Estimates, from a fitted model

Columns: ML-estimated highest optical phonon frequency [cm⁻¹]; ML-estimated compression modulus [GPa]; ML-estimated volume per atom [Å³]; ML-estimated Debye temperature [K]; ML-estimated modulus of elasticity [gigapascals]
SCoO2 is 900, 75, 12.9, 402, 98
VAgSO4 is 1100, 44.7, 13.2, 302, 60
NaYH2CO5 (Imma, No. 74) is 3100, 58, 10.9, 420, 67
Er2Al3C2 is 610, 117, 15.7, 459, 194
VSe4P is 490, 27.5, 23, 194, 38.2
Rb2Fe3PtCl10 is 360, 20.0, 25, 176, 23.4
zinc dinitrate is 1600, 27.1, 12.0, 280, 30.0
LuAl0.6Fe0.4O3 is 750, 198, 10.7, 492, 247
CaSe4Ti2 (C2/m, No. 12) is 290, 59, 22, 280, 85
Cr3F8 (R-3m, No. 166) is 630, 27.7, 12.6, 406, 74
ScMo0.2W0.8N3 is 970, 149, 12.7, 430, 176
Al4CrSn3O15 is 910, 162, 11.5, 606, 213
H5MnRb3 is 1200, 13.6, 21, 215, 22.9
K2O3Pt is 600, 68, 15.5, 294, 80
Tb2Co2O7 is 690, 185, 10.9, 479, 226
CeNb0.1Ta0.9O4 is 790, 141, 13.5, 397, 170
Al2CdHg3Te3S4 is 470, 39.3, 27, 168, 44.3
trifluoroarsine is 690, 9.1, 16.5, 186, 16.8
Ag7P6S13 is 570, 34.5, 21, 197, 35.5
Li0.56La2Cu0.44O4 is 660, 121, 13.1, 397, 158
LiCa2IO6 is 740, 98, 11.8, 489, 133
Er2Cd2SiO7 (P-421m) is 860, 147, 12.7, 385, 148
Ba3Sr10Ta2Sn3O12 is 570, 64, 22, 280, 90
HZr2P3O12 is 1700, 72, 13.5, 497, 109